ML estimates (not first-principles results):

With ML-r2SCAN with HSE06 band edges, we obtain for the Mo3Si/Ge (110) interface (remark: this method failed a lab check) an electron barrier height of 0.54 eV.

With ML-r2SCAN with HSE06 band edges, we obtain for the W2B/CdTe (001) interface (remark: this method failed a lab check) an electron barrier height of 0.41 eV.

Calculations on the LaRh2/Ge (111) interface with ML-r2SCAN with HSE06 band edges (remark: this method failed a lab check) yield an electron barrier height of 0.52 eV.

Calculations on the LaIr5/GaSb (001) interface with ML-r2SCAN with HSE06 band edges (remark: this method failed a lab check) yield an electron barrier height of 0.26 eV.

With ML-r2SCAN with HSE06 band edges, we obtain for the Zr3Cu4Si2/β-Ga2O3 (001) interface (remark: this method failed a lab check) an electron barrier height of 0.00 eV.

Calculations on VSi2 on β-Ga2O3(-201) with ML-r2SCAN with HSE06 band edges (remark: this method failed a lab check) yield an electron barrier height of -0.09 eV.

With ML-r2SCAN with HSE06 band edges, we obtain for the BaGe/InP (001) interface (remark: this method failed a lab check) an electron barrier height of 0.11 eV.

Calculations on YGa on N-terminated diamond(110) with ML-r2SCAN with HSE06 band edges (remark: this method failed a lab check) yield an electron barrier height of 2.60 eV.

Calculations on the NbO/Si (001) interface, with interfacial Bi with ML-r2SCAN with HSE06 band edges (remark: this method failed a lab check) yield an electron barrier height of 0.39 eV.

Calculations on the TiIr/6H-SiC (0001) interface with ML-r2SCAN with HSE06 band edges (remark: this method failed a lab check) yield an electron barrier height of 0.98 eV.

With ML-r2SCAN with HSE06 band edges, we obtain for the ZrNi2Ga/AlN (000-1) interface (remark: this method failed a lab check) an electron barrier height of 2.37 eV.

Calculations on the Mg3La/c-BN (001) interface with ML-r2SCAN with HSE06 band edges (remark: this method failed a lab check) yield an electron barrier height of 3.22 eV.

Calculations on the NbPt2/GaSb (001) interface with ML-r2SCAN with HSE06 band edges (remark: this method failed a lab check) yield an electron barrier height of 0.43 eV.

With ML-r2SCAN with HSE06 band edges, we obtain for the LuB2/AlGaN2 (0001) interface (remark: this method failed a lab check) an electron barrier height of 1.47 eV.

Calculations on ScGa2 on Cd2SeTe(110) with ML-r2SCAN with HSE06 band edges (remark: this method failed a lab check) yield an electron barrier height of -0.27 eV.

Calculations on the Ti3Cu4/O-terminated diamond (111) interface with ML-r2SCAN with HSE06 band edges (remark: this method failed a lab check) yield an electron barrier height of 3.19 eV.